These calculated values have been blurred a little, so none is exact.

The value we adopt for the approximate DFT (r2SCAN) transition level above valence band (-1/-2) of the (Cu_Ga–As_Ga) defect complex in zinc-blende gallium arsenide (#216) (remark: at or just beyond a band edge in HSE06) is 1.24 eV.
[approximate hybrid DFT (HSE06)] The transition level above valence band (+3/-1) for the (N_O–Ga_Ge) defect complex in argutite (germanium dioxide) (remark: Ga_Ge–N_O(+3) has rearranged away from the named sites) is about 1.47 eV.
According to approximate hybrid DFT (HSE06), the transition level below conduction band (0/-1) for Li on Ga's site in β-Ga2O3 (C2/m) equals 2.97 eV.
Checked the approximate r2SCAN+rVV10 with HSE06 band edges electron barrier for hexagonal cadmium(0001) deposited on cubic carbon(111) (remark: this method failed a lab check: a barrier's change between two metals on one substrate) and got 3.6 eV.
